Machine-learning estimates, not calculations

Pd₂Ge (112̄1) [P6̄2m] covered by HfB₂ (101̄1) [P6/mmm]; ML-r²SCAN+rVV10; ideal work of separation (W_sep) 2.86 J/m²
Ti₆O (0001) [P3̄1c] covered by Zr₂Ni (101) [I4/mcm]; ML-r²SCAN+rVV10; ideal work of separation (W_sep) 3.8 J/m²
MgTe (112̄0) [P6₃mc] covered by Rb₂HgO₂ (101) [I4/mmm]; ML-r²SCAN+rVV10; ideal work of separation (W_sep) 0.59 J/m²
BeO (101̄0) [P6₃mc] covered by CaMg₂Bi₂ (0001) [P3̄m1]; ML-r²SCAN+rVV10; ideal work of separation (W_sep) 0.75 J/m²